Approximate values from a learned model for materials that may not exist (not calculations):

Q: What does ML-r²SCAN and r²SCAN+rVV10 give for K<sub>2</sub>Mn<sub>3</sub>Ge<sub>2</sub>S<sub>8</sub> (space group C2)?
A: The static dielectric constant ε<sub>0</sub> is 8.5.

Q: What does ML-r²SCAN and r²SCAN+rVV10 give for Cs<sub>2</sub>Ba<sub>3</sub>K<sub>2</sub>Sb<sub>2</sub>Se<sub>10</sub> (space group C2/m)?
A: The static dielectric constant ε<sub>0</sub> is 10.4.

Task: estimate the ML-r2SCAN result for Pb<sub>4</sub>Zr<sub>3</sub>HfO<sub>12</sub> (space group P3).
Answer: static dielectric constant ε<sub>0</sub> 62.9

Task: estimate the ML-PBE0 result for AmAsO<sub>3</sub> (space group R-3).
Answer: static dielectric constant ε<sub>0</sub> 11.2